ML estimates for real and hypothetical materials (not calculations)

We ran ML-r2SCAN+rVV10 with HSE06 band edges on a film of PdTe₂ (0001) on BaO (100) (remark: this method failed a lab check) and found that its n-type Schottky barrier is 2.36 eV.
When CaLaGaO4 (P212121) is calculated with ML-r2SCAN meta-GGA, the high-frequency dielectric constant ε∞ (r2SCAN) is 3.89.
When a film of Co₂MnSi (110) on CaO (100) is calculated with ML-r2SCAN+rVV10 with HSE06 band edges (remark: this method failed a lab check), the n-type Schottky barrier is 2.56 eV.
We ran ML-r2SCAN+rVV10 with HSE06 band edges on the Zr₃GeO₈ (001)/tetragonal BaTiO₃ (110) interface, fit 3 and found that its valence band step from BaTiO₃ to Zr₃GeO₈ is -0.49 eV.